* a-Al₁₈.₅₈Si₁₇.₁₂Ti₀.₇₃O₆₃.₅₇: ML-HSE06 (remark: a learned potential made the glass) estimated Eg (with band tails) 5.0 eV
* ZnGeP₄O₁₂ (#15): ML-r2SCAN average electron effective mass 2.1 mₑ